non-crystalline Zn–In–Zr–O (32.7 at.% Zn, 11.1 at.% In, 2.3 at.% Zr and 53.9 at.% O) was studied in ML-r2SCAN meta-GGA (remark: a learned potential made the glass), where its zero-frequency dielectric constant equals 14.
amorphous Hf50Al18B18Ni14 oxide was studied in ML-r2SCAN meta-GGA (remark: a learned potential made the glass), where its zero-frequency dielectric constant equals 14.
Within ML-r2SCAN meta-GGA, non-crystalline NiIrH (atomic ratio Ni:Ir:H = 57:32:11, ρ = 2.924 g/cm³) (remark: a learned potential made the glass) is found to have a zero-frequency dielectric constant of 16.
Within ML-r2SCAN meta-GGA, non-crystalline Si–Pb–Ba–Te–O (15.4 at.% Si, 13 at.% Pb, 8.9 at.% Ba, 3.3 at.% Te and 59.3 at.% O) (remark: a learned potential made the glass) is found to have a zero-frequency dielectric constant of 13.
non-crystalline Si–Sc–O–N (31.2 at.% Si, 6.9 at.% Sc, 40.2 at.% O and 21.7 at.% N) was studied in ML-r2SCAN meta-GGA (remark: a learned potential made the glass), where its zero-frequency dielectric constant equals 8.
Within ML-r2SCAN meta-GGA, non-crystalline Si–Ti–O (17.7 at.% Si, 15.7 at.% Ti and 66.7 at.% O) (remark: a learned potential made the glass) is found to have a zero-frequency dielectric constant of 9.
Within ML-r2SCAN meta-GGA, non-crystalline Sn–In–Al–O (18.2 at.% Sn, 11.6 at.% In, 6.5 at.% Al and 63.6 at.% O) (remark: a learned potential made the glass) is found to have a zero-frequency dielectric constant of 14.
non-crystalline La–Ta–Ga–O (18.1 at.% La, 11 at.% Ta, 6.4 at.% Ga and 64.4 at.% O) was studied in ML-r2SCAN meta-GGA (remark: a learned potential made the glass), where its zero-frequency dielectric constant equals 21.